Ba2CS5 in P-1 by ML-DFT-r2SCAN => Eg (r2SCAN, no SOC) 1.77 eV
Fr6Rb4Te15 in No. 152 by ML-r2SCAN+rVV10 => electron effective mass along c 0.52 mₑ